Compound & Space group & System & Functional & Remark & Result \\
\hline
tetragonal W$_2$ZnSi$_3$ & P4mm, no. 99 & - & ML-DFT (PBEsol) & - & room-temperature resistivity 22.1 μΩ cm \\
F-doped Cu at 850 K & - & - & ML-r2SCAN meta-GGA & - & ΔG$_{seg}$ at grain boundaries -0.90 eV \\
NdScO3 & Pnma & N on O's site & ML-r²SCAN with HSE06 band edges & further charges may be stable; 4f levels left out & (+/0) CTL above the VBM 1.73 eV \\
monoclinic Zr$_4$RuPd$_3$ & Cm, no. 8 & - & ML-r2SCAN meta-GGA & - & intraband plasma frequency 3.06 eV \\